# Surrogate-model predictions for known or invented materials (not first-principles results)

ML-r2SCAN+rVV10 gives TlGd₂CuS₄ (Cmcm, orthorhombic) a r2SCAN-BTE orientationally averaged lattice thermal conductivity at 300 K in the isotopically pure limit of 1.67 W/mK.

ML-r2SCAN+U predicts that NiSO3·2H2O (P21/c) (at 300 K) has a κ_lat without phonon-isotope scattering of 2.94 W/mK.

ML-r2SCAN+rVV10 predicts that Ca3SSe2 (P-3m1) (at 300 K) has a κ_lat without phonon-isotope scattering of 11.7 W/mK.

ML-r2SCAN predicts that Bi₂ZrTiO₇ (P4₁, tetragonal) (temperature: 300) has a r2SCAN-BTE orientationally averaged lattice thermal conductivity at 300 K in the isotopically pure limit of 1.25 W/mK.

ML-r2SCAN gives Ga₂Sb₂OF₁₀ (Imm2, orthorhombic) a r2SCAN-BTE orientationally averaged lattice thermal conductivity at 300 K in the isotopically pure limit of 1.40 W/mK.

ML-r2SCAN predicts that C₆H₈N₂O₄S (P2₁/m, monoclinic) has a r2SCAN-BTE orientationally averaged lattice thermal conductivity at 300 K in the isotopically pure limit of 1.63 W/mK.

ML-r2SCAN gives BaRuP2O7 (P21) a r2SCAN-BTE orientationally averaged lattice thermal conductivity at 300 K in the isotopically pure limit of 2.27 W/mK.

ML-r2SCAN+U predicts that CoCaCrO4 (Imma) (at 300 K) has a κ_lat without phonon-isotope scattering of 18.0 W/mK.

ML-r2SCAN+rVV10 gives ordered MgTe₀.₈Se₀.₂ (I-4m2, tetragonal) a r2SCAN-BTE orientationally averaged lattice thermal conductivity at 300 K in the isotopically pure limit of 9.8 W/mK.

ML-r2SCAN predicts that AgHg2FeS4 (P2/c) (at 300 K) has a κ_lat without phonon-isotope scattering of 0.57 W/mK.

ML-r2SCAN+U predicts that Ba₅Dy₂Fe₃F₂₅ (P2₁/c, monoclinic) (at a temperature of 300 K) has a κ_lat without phonon-isotope scattering of 0.95 W/mK.

ML-r2SCAN predicts that CdSe₂O₅ (C2/c, monoclinic) (at a temperature of 300 K) has a κ_lat without phonon-isotope scattering of 1.41 W/mK.

ML-r2SCAN predicts that Tb₂Tm₄UO₁₂ (R-3, rhombohedral) has a r2SCAN-BTE orientationally averaged lattice thermal conductivity at 300 K in the isotopically pure limit of 7.0 W/mK.

ML-r2SCAN gives ordered Ge₀.₅Si₀.₅Se₂ (I-4, tetragonal) (at a temperature of 300 K) a κ_lat without phonon-isotope scattering of 4.7 W/mK.

ML-r2SCAN gives AcHO (R-3m, rhombohedral) (temperature: 300) a r2SCAN-BTE orientationally averaged lattice thermal conductivity at 300 K in the isotopically pure limit of 14.8 W/mK.

ML-r2SCAN+rVV10 predicts that MnGeS3 (P21/c) (at 300 K) has a κ_lat without phonon-isotope scattering of 1.84 W/mK.

ML-r2SCAN+rVV10 predicts that H8C12Br2O (R-3) (at 300 K) has a κ_lat without phonon-isotope scattering of 1.61 W/mK.

ML-r2SCAN predicts that Pb₄VO₅(BO₃) (I-42m, tetragonal) (at a temperature of 300 K) has a κ_lat without phonon-isotope scattering of 0.84 W/mK.

ML-r2SCAN predicts that MgBe₂In₂S₆ (Cmcm, orthorhombic) has a r2SCAN-BTE orientationally averaged lattice thermal conductivity at 300 K in the isotopically pure limit of 3.4 W/mK.

ML-r2SCAN+rVV10 gives SrCuBS₄ (P4₂/mnm, tetragonal) (at a temperature of 300 K) a κ_lat without phonon-isotope scattering of 1.79 W/mK.

ML-r2SCAN+U predicts that InCrSbO6 (P42nm) (at 300 K) has a κ_lat without phonon-isotope scattering of 12.4 W/mK.

ML-r2SCAN gives YAl₃Cd₄Ge₄F₄ (R3m, rhombohedral) (at a temperature of 300 K) a κ_lat without phonon-isotope scattering of 2.40 W/mK.

ML-r2SCAN gives GaSiMgTe₄ (Pbcm, orthorhombic) (temperature: 300) a r2SCAN-BTE orientationally averaged lattice thermal conductivity at 300 K in the isotopically pure limit of 1.30 W/mK.

ML-r2SCAN predicts that In₂GeTe₄ (C2/m, monoclinic) has a r2SCAN-BTE orientationally averaged lattice thermal conductivity at 300 K in the isotopically pure limit of 0.74 W/mK.

ML-r2SCAN+rVV10 gives Sr₄NbAl₂SbSe₃ (P2₁, monoclinic) (temperature: 300) a r2SCAN-BTE orientationally averaged lattice thermal conductivity at 300 K in the isotopically pure limit of 2.10 W/mK.

ML-r2SCAN+rVV10 gives AlGaSe₂S (Pmmm, orthorhombic) (at a temperature of 300 K) a κ_lat without phonon-isotope scattering of 8.4 W/mK.

ML-r2SCAN predicts that Sr₂Si₇O₁₆ (P-4b2, tetragonal) (at a temperature of 300 K) has a κ_lat without phonon-isotope scattering of 1.95 W/mK.

ML-r2SCAN gives NaBa₃TaO₆ (R-3c, rhombohedral) (at a temperature of 300 K) a κ_lat without phonon-isotope scattering of 3.4 W/mK.

ML-r2SCAN gives SrCN₂ (R-3m, rhombohedral) a r2SCAN-BTE orientationally averaged lattice thermal conductivity at 300 K in the isotopically pure limit of 7.8 W/mK.

ML-r2SCAN predicts that Tl₂UO₄ (Cmce, orthorhombic) (at a temperature of 300 K) has a κ_lat without phonon-isotope scattering of 1.46 W/mK.

ML-r2SCAN gives LuNbO₃ (P6₃/mcm, hexagonal) (at a temperature of 300 K) a κ_lat without phonon-isotope scattering of 22.2 W/mK.

ML-r2SCAN+U gives LiBa2PuO6 (Fm-3m) (at 300 K) a κ_lat without phonon-isotope scattering of 2.67 W/mK.